Surrogate-model predictions

{"formula": "rhombohedral NiS(112̄0)/cubic KCl(100) junction", "xc": "ML-estimated r2SCAN+rVV10", "remark": "this method failed a lab check: work of separation", "work of separation (WoS) [J/m^2]": 0.28}
{"formula": "rock-salt NiO(100)/rock-salt LiF(100) junction", "xc": "ML-estimated r2SCAN+rVV10", "work of separation (WoS) [J/m^2]": 1.64}
{"formula": "trigonal BaMg₂Sb₂(0001)/rhombohedral RbErS₂(0001) junction", "xc": "ML-estimated r2SCAN+rVV10", "work of separation (WoS) [J/m^2]": 0.2}
{"formula": "orthorhombic W₂C(010)/hexagonal AlB₂(0001) junction", "xc": "ML-estimated r2SCAN+rVV10", "work of separation (WoS) [J/m^2]": 4.34}
{"formula": "P4132 Ta3Al2C(110) on R32 Ni3Se2(01-12)", "xc": "ML-estimated r2SCAN+rVV10", "work of separation (WoS) [J/m^2]": 3.3}
{"formula": "monoclinic Pd₅B₂(201)/orthorhombic Ag₃Sn(100) junction", "xc": "ML-estimated r2SCAN+rVV10", "work of separation (WoS) [J/m^2]": 2.48}
{"formula": "cubic YH₂(110)/tetragonal Hf₂Ge(112) junction", "xc": "ML-estimated r2SCAN+rVV10", "work of separation (WoS) [J/m^2]": 2.34}
{"formula": "L12 NbRh₃(110)/tetragonal SnO₂(110) junction", "xc": "ML-estimated r2SCAN+rVV10", "remark": "this method failed a lab check: work of separation", "work of separation (WoS) [J/m^2]": 2.1}
{"formula": "R-3 CaSnO3(0001) on Fm-3m K2Se(111)", "xc": "ML-estimated r2SCAN+rVV10", "work of separation (WoS) [J/m^2]": 1.17}
{"formula": "perovskite YScO₃(100)/perovskite NdScO₃(100) junction", "xc": "ML-estimated r2SCAN+rVV10", "work of separation (WoS) [J/m^2]": 3.11}
{"formula": "tetragonal HfSiS(001)/tetragonal PbClF(001) junction", "xc": "ML-estimated r2SCAN+rVV10", "remark": "this method failed a lab check: work of separation", "work of separation (WoS) [J/m^2]": 0.26}
{"formula": "cubic TaN(100)/orthorhombic BeSiN₂(010) junction", "xc": "ML-estimated r2SCAN+rVV10", "remark": "this method failed a lab check: work of separation", "work of separation (WoS) [J/m^2]": 2.29}
{"formula": "Pca21 PtGeSe(010) on Fm-3m KF(100)", "xc": "ML-estimated r2SCAN+rVV10", "work of separation (WoS) [J/m^2]": 0.26}
{"formula": "bcc Mo(111)/hexagonal Nb₅N₆(0001) junction", "xc": "ML-estimated r2SCAN+rVV10", "work of separation (WoS) [J/m^2]": 3.02}
{"formula": "rutile RuO₂(100)/tetragonal Ca₄As₂O(001) junction", "xc": "ML-estimated r2SCAN+rVV10", "remark": "this method failed a lab check: work of separation", "work of separation (WoS) [J/m^2]": 1.7}
{"formula": "Fm-3m TiN(100) on Pm-3m KMnF3(100)", "xc": "ML-estimated r2SCAN+rVV10", "remark": "this method failed a lab check: work of separation", "work of separation (WoS) [J/m^2]": 1.95}
{"formula": "spinel MgSc₂S₄(100)/tetragonal CaO₂(001) junction", "xc": "ML-estimated r2SCAN+rVV10", "work of separation (WoS) [J/m^2]": 0.41}
{"formula": "cubic BaO(100)/cubic ZnSe(100) junction", "xc": "ML-estimated r2SCAN+rVV10", "work of separation (WoS) [J/m^2]": 1.14}
{"formula": "hexagonal NbN(101̄0)/orthorhombic Rb₂PtS₂(001) junction", "xc": "ML-estimated r2SCAN+rVV10", "remark": "this method failed a lab check: work of separation", "work of separation (WoS) [J/m^2]": 0.59}
{"formula": "Fm-3m LiH(100) on Pm-3m KMgF3(110)", "xc": "ML-estimated r2SCAN+rVV10", "work of separation (WoS) [J/m^2]": 0.45}
{"formula": "cubic TiRu(100)/cubic LaZn(110) junction", "xc": "ML-estimated r2SCAN+rVV10", "work of separation (WoS) [J/m^2]": 3.92}
{"formula": "cubic CeO₂(110)/tetragonal BaMoO₄(001) junction", "xc": "ML-estimated r2SCAN+rVV10", "work of separation (WoS) [J/m^2]": 0.76}
{"formula": "orthorhombic Ba₃P₄(100)/tetragonal NaMgAs(101) junction", "xc": "ML-estimated r2SCAN+rVV10", "work of separation (WoS) [J/m^2]": 0.52}
{"formula": "rhombohedral La₄Ti₃O₁₂(0001)/orthorhombic AlInN₂(010) [wurtzite (10-10)] junction", "xc": "ML-estimated r2SCAN+rVV10", "work of separation (WoS) [J/m^2]": 1.3}